Approximate values from a learned model for materials that may not exist:

With ML-DFT-r2SCAN, we obtain for S at infinite dilution in ruthenium metal (P6$_3$/mmc) a solution energy relative to the elemental solute of 1.65 eV.
Calculations on the (121) surface of YCrGeS5 (Pbam) with ML-r2SCAN+U yield an IP of 5.72 eV.
With ML-DFT-r2SCAN, we obtain for the Co–Zn exchange defect in yttrium cobalt zinc germanide Y$_2$Co$_3$ZnGe$_4$ (P$\bar{4}$m2) (charge: 0) an energy cost of swapping two nearby atoms of 0.01 eV.
Calculations on C$_{12}$H$_{10}$CdW$_2$F$_8$ (P$\bar{1}$) with ML-r2SCAN+rVV10 yield an electron band mass of 9.1 m₀.
With ML-r2SCAN+rVV10, we obtain for monolayer GaS on AuAl2(111) a work per unit area to rigidly separate the interface of 0.32 J m-2.
Calculations on the (-121) surface of C16H14F2N2O2 (P-1) with ML-r2SCAN+rVV10 yield a specific surface energy of 0.15 J m-2.
Calculations on the (0001) surface of InKF6 (R-3m) (from the bulk band edges) with ML-r2SCAN+U yield an IP of 9.36 eV.
With ML-DFT-r2SCAN, we obtain for amorphous Al$_{11.3}$P$_{10.2}$Si$_{8.5}$Mg$_{5.3}$O$_{64.7}$ (remark: a learned potential made the glass) a static relative permittivity of 5.40.
Calculations on the ZrVS$_4$ bilayer with ML-r2SCAN+rVV10 (remark: this method failed a lab check) yield a separation energy per unit area of 0.318 J m-2.
Calculations on amorphous silicon-antimony-tellurium-selenium (11 at.% Si, 17 at.% Sb, 57 at.% Te and 15 at.% Se) with an ML model of a learned potential yield a ρ$_{mass}$ of 5.16 g/cm3.
Calculations on amorphous antimony-phosphorus-sulfur (29 at.% Sb, 42 at.% P and 29 at.% S) with ML-r2SCAN with HSE06's shift (remark: a learned potential made the glass; this method failed a lab check) yield a predicted Tauc bandgap E$_g$ of 0.81 eV.
With ML-DFT-HSE06, we obtain for C$_{12}$H$_{11}$F$_3$Br$_6$ (P$\bar{1}$) a predicted bandgap energy of 4.68 eV.
With ML-DFT-r2SCAN, we obtain for Bi12Te17S (Cm) an enthalpy of formation of -0.25 eV per atom.
With ML-DFT-r2SCAN, we obtain for W and Ti on each other's sites in Cu6TiWS8 (F-43m) (charge: 0) an energy cost of swapping two nearby atoms of 1.44 eV.
With ML-DFT-r2SCAN, we obtain for Ca2Gd3In3Te8 (R-3m) an enthalpy of formation of -1.34 eV per atom.
With ML-r2SCAN with HSE06 band edges, we obtain for TaRh3 on N-terminated diamond(110) (remark: this method failed a lab check) a φ$_{Bn}$ of 2.57 eV.
With ML-r2SCAN+rVV10, we obtain for amorphous Li$_{62}$Si$_{4.7}$O$_{19.3}$N$_{14}$ (remark: a learned potential made the glass) a formation energy relative to the pure elements of -1.60 eV per atom.
Calculations on CaIn2O4 (Pbcn) with ML-r2SCAN0 yield a static k value of 13.4.
With ML-r2SCAN+rVV10, we obtain for ZnBe$_4$Se$_4$S (P2$_1$) a shear modulus G of 51 GPa.
With ML-r2SCAN+rVV10 with HSE06 band edges, we obtain for an Os(0001) coating on Li$_2$SiO$_3$(100) a φ$_{Bn}$ of 3.75 eV.
With ML-r2SCAN+U, we obtain for Ce$_4$SeS$_3$F$_4$ (P4$_2$/mmc) a predicted bandgap energy of 0.55 eV.
With ML-DFT-r2SCAN, we obtain for Y2Sc4Si6O21 (C2/m) an electron band mass of 5.0 m₀.
With ML-DFT-HSE06, we obtain for N substituting for O (NO) in strontium zirconium titanium oxide Sr$_4$ZrTi$_3$O$_{12}$ (I4mm) (remark: further charges may be stable) an acceptor level (0/-1) above E$_v$ of 1.43 eV.
Calculations on Ho2Rh3In (R-3m) with ML-DFT-r2SCAN yield a shear modulus G of 50 GPa.